Estimates for ideal, clean interfaces

| formula | theory | remark | result |
|---|---|---|---|
| cubic MgO (100) on top of tetragonal Cu2CdSiTe4 (001) | surrogate r²SCAN+rVV10 | - | interface separation energy 0.52 J m-2 |
| tetragonal Zr3Te (100) on top of cubic GaAs (100) | surrogate r²SCAN+rVV10 | this method failed a lab check: work of separation | interface separation energy 3.07 J m-2 |
| orthorhombic InS (010) on top of monoclinic In6S7 (100) | surrogate r²SCAN+rVV10 | - | interface separation energy 0.92 J m-2 |
| hexagonal TiB2 (0001) on top of cubic TbMg (111) | surrogate r²SCAN+rVV10 | - | interface separation energy 4.21 J m-2 |
| orthorhombic SrSi6N8 (100) on top of tetragonal TeO2 (101) | surrogate r²SCAN+rVV10 | - | interface separation energy 1.91 J m-2 |
| R-3m LiRhO2(10-14) on F-43m InP(110) | surrogate r²SCAN+rVV10 | - | interface separation energy 1.46 J m-2 |
| P42/mnm MgF2(100) on Fm-3m CsF(100) | surrogate r²SCAN+rVV10 | - | interface separation energy 0.27 J m-2 |
| Pnma PdSi(011) on P6/mmm YbSi2(11-20) | surrogate r²SCAN+rVV10 | - | interface separation energy 1.87 J m-2 |
| cubic TiW (110) [bcc (110)] on top of hexagonal Ho (0001) | surrogate r²SCAN+rVV10 | - | interface separation energy 3.31 J m-2 |
| orthorhombic V3B4 (001) on top of hexagonal Hf (10-11) | surrogate r²SCAN+rVV10 | - | interface separation energy 5.21 J m-2 |
| orthorhombic RbO (001) on top of cubic Ge (100) | surrogate r²SCAN+rVV10 | - | interface separation energy 0.44 J m-2 |
| Fmmm Cs2P3(100) on I-43d Bi4Si3O12(110) | surrogate r²SCAN+rVV10 | - | interface separation energy 0.73 J m-2 |
| GaN (11−20)–Ir (001) interface | surrogate r²SCAN+rVV10 | this method failed its lab check | work of interfacial separation per unit area 2.75 J m-2 |
| tetragonal Ta2B (001) on top of cubic ScSe (100) | surrogate r²SCAN+rVV10 | - | interface separation energy 1.9 J m-2 |
| cubic Cu3Au (110) on top of cubic MgS (100) | surrogate r²SCAN+rVV10 | this method failed a lab check: work of separation | interface separation energy 1.25 J m-2 |
| tetragonal In (110) on top of trigonal CaMg2Bi2 (0001) | surrogate r²SCAN+rVV10 | this method failed a lab check: work of separation | interface separation energy 0.73 J m-2 |